Estimates from a network trained on simulations:

barium gold fluoride BaAu2F12 (P-43m)
functional: ML-DFT-HSE06
refractive index n: 1.521